* rhombohedral Sc$_8$Ga$_{10}$Ni$_5$P$_2$Ru (R3m, No. 160): ML-r2SCAN E$_f$ -0.8 eV/atom